Crystal; Space group; System; Method; Remark; Result
LaAu2GaTi4; P4/nmm; -; ML-DFT (r2SCAN); -; energy of formation -0.47 eV per atom
Zn6VO16P3; P1; at 300 K; ML-DFT (r2SCAN); -; isotopically pure lattice thermal conductivity 1.67 W/(m K)
In31OsTe16S32; Cm; -; ML-r2SCAN+rVV10; -; estimated band gap 0.77 eV
gadolinium antimonide (100)/palladium sulfide (001) Schottky contact; -; -; ML-r2SCAN+rVV10 with HSE06 band edges; "this method failed a lab check; 4f levels left out"; electron barrier -0.11 eV